formula & method & free energy of segregation to grain boundaries [eV] \\
\hline
Ca impurity in Cu at T = 700 K & ML-DFT-r2SCAN & -1.3 \\